Values estimated by a neural network for possibly hypothetical materials (not simulated directly).

- PtSn<sub>2</sub> on a Ga<sub>2</sub>AsP(110) substrate: ML-r²SCAN with HSE06 band edges (remark: this method failed a lab check) electron barrier height 1.21 eV
- strontium lutetium oxide (SrLu<sub>2</sub>O<sub>4</sub>) (Cmcm), substitutional N on the O site (N<sub>O</sub>): ML-HSE06 (remark: further charges may be stable) E(0/−) - E<sub>VBM</sub> 2.02 eV